Surrogate-model predictions for real and hypothetical materials (not first-principles results):

ML-r2SCAN+rVV10 run on amorphous Zn79Ba21 oxide (remark: a learned potential made the glass) finished: elastic modulus = 64 GPa
ML-r2SCAN+rVV10 run on Ga59B34Te7 glass (at.%) (remark: a learned potential made the glass) finished: elastic modulus = 88 GPa
ML-r2SCAN+rVV10 run on Si0.92B0.08O0.86N0.73 glass (remark: a learned potential made the glass) finished: elastic modulus = 144 GPa
ML-r2SCAN+rVV10 run on amorphous Hf20.3Ti8.3Zr4.7O66.7 (remark: a learned potential made the glass) finished: elastic modulus = 143 GPa
ML-r2SCAN+rVV10 run on amorphous Si59B31Mo10 at 2.180 g/cm³ (remark: a learned potential made the glass) finished: elastic modulus = 131 GPa
ML-r2SCAN+rVV10 run on (ZrO2)0.62(HfO2)0.26(SrO)0.12 glass (remark: a learned potential made the glass) finished: elastic modulus = 126 GPa
ML-r2SCAN+rVV10 run on (B2O3)0.29(HfO2)0.529(ZrO2)0.181 glass (remark: a learned potential made the glass) finished: elastic modulus = 103 GPa
ML-r2SCAN+rVV10 run on (TeO2)0.721(Nb2O5)0.163(PbO)0.116 glass (remark: a learned potential made the glass) finished: elastic modulus = 49.1 GPa
ML-r2SCAN+rVV10 run on O67H33 glass (at.%, 2.759 g/cc) (remark: a learned potential made the glass) finished: elastic modulus = 272 GPa
ML-r2SCAN+rVV10 run on (Y2O3)0.389(SiO2)0.473(In2O3)0.137 glass (remark: a learned potential made the glass) finished: elastic modulus = 100 GPa
ML-r2SCAN+rVV10 run on amorphous Al51Mg37Zn12 oxide (remark: a learned potential made the glass) finished: elastic modulus = 128 GPa
ML-r2SCAN+rVV10 run on (Nb2O5)0.65(Y2O3)0.18(Na2O)0.17 glass (remark: a learned potential made the glass) finished: elastic modulus = 71 GPa
ML-r2SCAN+rVV10 run on amorphous Si56Al33Ni11 oxynitride with 46% N (remark: a learned potential made the glass) finished: elastic modulus = 166 GPa
ML-r2SCAN+rVV10 run on amorphous Hf84Y13La3 oxide (remark: a learned potential made the glass) finished: elastic modulus = 142 GPa
ML-r2SCAN+rVV10 run on amorphous Si9Se78S13 (remark: a learned potential made the glass) finished: elastic modulus = 11.2 GPa
ML-r2SCAN+rVV10 run on Si0.81Hf0.13Y0.06O1.48N0.33 glass (remark: a learned potential made the glass) finished: elastic modulus = 97 GPa